Values estimated by a neural network for real and hypothetical materials (not simulated directly)

Calculations on the GaAsP (P fraction 0.375)/silicon heterojunction on a (001) GaAs substrate with ML-HSE06 with spin–orbit coupling (remark: this method failed a lab check) yield a VBO (first layer − the second layer) of 0.01 eV. With ML-DFT-r2SCAN, we obtain for C24H20BNa [P21, monoclinic] a clamped-ion permittivity ε∞ computed with the r2SCAN functional of 2.86.